{"formula": "HfO2 with a Ru3Sc metal gate, interfacial oxygen 4.5 nm⁻²", "xc": "ML-r2SCAN", "remark": "a learned potential made the glass", "W_sep (unrelaxed) [J/m2]": 3.72}
{"formula": "crystalline TaYN2 on amorphous ZrO2 with 4.5 O/nm² between them", "xc": "ML-r2SCAN", "remark": "a learned potential made the glass", "W_sep (unrelaxed) [J/m2]": 4.78}
{"formula": "Al2O3 with a largely disordered FePb metal gate", "xc": "ML-r2SCAN", "remark": "a learned potential made the glass", "W_sep (unrelaxed) [J/m2]": 0.31}
{"formula": "MoW on amorphous ZrO2 with 7 O/nm² between them", "xc": "ML-r2SCAN", "remark": "a learned potential made the glass", "W_sep (unrelaxed) [J/m2]": 2.91}
{"formula": "GaSi on amorphous HfO2 with 2 O/nm² between them", "xc": "ML-r2SCAN", "remark": "a learned potential made the glass", "W_sep (unrelaxed) [J/m2]": 2.41}
{"formula": "ZrO2 with a HfRu metal gate", "xc": "ML-r2SCAN", "remark": "a learned potential made the glass", "W_sep (unrelaxed) [J/m2]": 3.68}
{"formula": "HfO2 with an AlCd metal gate", "xc": "ML-r2SCAN", "remark": "a learned potential made the glass", "W_sep (unrelaxed) [J/m2]": 1.55}
{"formula": "Al2O3 with a crystalline Zr3TiC4 metal gate", "xc": "ML-r2SCAN", "remark": "a learned potential made the glass", "W_sep (unrelaxed) [J/m2]": 1.91}
{"formula": "crystalline YZrN2 on amorphous HfO2 with 4.5 O/nm² between them", "xc": "ML-r2SCAN", "remark": "a learned potential made the glass", "W_sep (unrelaxed) [J/m2]": 4.68}
{"formula": "ZrO2 with a crystalline Zr3NbN4 metal gate", "xc": "ML-r2SCAN", "remark": "a learned potential made the glass", "W_sep (unrelaxed) [J/m2]": 2.55}
{"formula": "Al2O3 with a crystalline Hf3AlN4 metal gate", "xc": "ML-r2SCAN", "remark": "a learned potential made the glass", "W_sep (unrelaxed) [J/m2]": 1.60}
{"formula": "HfO2 with a CoLa metal gate", "xc": "ML-r2SCAN", "remark": "a learned potential made the glass", "W_sep (unrelaxed) [J/m2]": 2.62}
{"formula": "Ba3Zr on amorphous ZrO2", "xc": "ML-r2SCAN", "remark": "a learned potential made the glass", "W_sep (unrelaxed) [J/m2]": 3.09}
{"formula": "Al2O3 with a CdTi metal gate", "xc": "ML-r2SCAN", "remark": "a learned potential made the glass", "W_sep (unrelaxed) [J/m2]": 1.21}
{"formula": "HfO2 with an Os3Y metal gate", "xc": "ML-r2SCAN", "remark": "a learned potential made the glass", "W_sep (unrelaxed) [J/m2]": 3.14}
{"formula": "Al2O3 with a crystalline Sc3Zr metal gate, interfacial oxygen 2 nm⁻²", "xc": "ML-r2SCAN", "remark": "a learned potential made the glass", "W_sep (unrelaxed) [J/m2]": 4.16}
{"formula": "ZrO2 with an InNi metal gate", "xc": "ML-r2SCAN", "remark": "a learned potential made the glass", "W_sep (unrelaxed) [J/m2]": 0.49}
{"formula": "Tc3Pt on amorphous HfO2", "xc": "ML-r2SCAN", "remark": "a learned potential made the glass", "W_sep (unrelaxed) [J/m2]": 2.38}
{"formula": "HfO2 with a largely disordered AlY metal gate", "xc": "ML-r2SCAN", "remark": "a learned potential made the glass", "W_sep (unrelaxed) [J/m2]": 3.33}
{"formula": "Cd3Ta on amorphous HfSiO4", "xc": "ML-r2SCAN", "remark": "a learned potential made the glass", "W_sep (unrelaxed) [J/m2]": 0.45}
{"formula": "ZrO2 with a BePt metal gate", "xc": "ML-r2SCAN", "remark": "a learned potential made the glass", "W_sep (unrelaxed) [J/m2]": 2.66}
{"formula": "ZrO2 with a Hf3Ga metal gate", "xc": "ML-r2SCAN", "remark": "a learned potential made the glass", "W_sep (unrelaxed) [J/m2]": 3.92}
{"formula": "Al2O3 with a crystalline RuV metal gate, interfacial oxygen 4.5 nm⁻²", "xc": "ML-r2SCAN", "remark": "a learned potential made the glass", "W_sep (unrelaxed) [J/m2]": 2.22}
{"formula": "Al2O3 with a largely disordered Be3W metal gate", "xc": "ML-r2SCAN", "remark": "a learned potential made the glass", "W_sep (unrelaxed) [J/m2]": 3.13}
{"formula": "ZrO2 with a crystalline Zr3ScN4 metal gate, interfacial oxygen 7 nm⁻²", "xc": "ML-r2SCAN", "remark": "a learned potential made the glass", "W_sep (unrelaxed) [J/m2]": 4.85}
{"formula": "crystalline NiW on amorphous Al2O3", "xc": "ML-r2SCAN", "remark": "a learned potential made the glass", "W_sep (unrelaxed) [J/m2]": 2.51}
{"formula": "Al2O3 with a crystalline Ta3Zr metal gate", "xc": "ML-r2SCAN", "remark": "a learned potential made the glass", "W_sep (unrelaxed) [J/m2]": 3.46}
{"formula": "largely disordered HfPt on amorphous HfO2", "xc": "ML-r2SCAN", "remark": "a learned potential made the glass", "W_sep (unrelaxed) [J/m2]": 4.10}
{"formula": "Al2O3 with a Co3Bi metal gate, interfacial oxygen 2 nm⁻²", "xc": "ML-r2SCAN", "remark": "a learned potential made the glass", "W_sep (unrelaxed) [J/m2]": 0.85}
{"formula": "HfO2 with a Zr3Ti metal gate", "xc": "ML-r2SCAN", "remark": "a learned potential made the glass", "W_sep (unrelaxed) [J/m2]": 3.86}
{"formula": "HfSiO4 with a crystalline MoVN2 metal gate, interfacial oxygen 2 nm⁻²", "xc": "ML-r2SCAN", "remark": "a learned potential made the glass", "W_sep (unrelaxed) [J/m2]": 1.88}
{"formula": "SiO2 with an Al3W metal gate", "xc": "ML-r2SCAN", "remark": "a learned potential made the glass", "W_sep (unrelaxed) [J/m2]": 0.67}